Surrogate-model predictions

crystal, functional, separation work [J m⁻²]
Pm-3m MgAu(111) on P63/mmc WB2(0001), estimated r2SCAN+rVV10, 3.1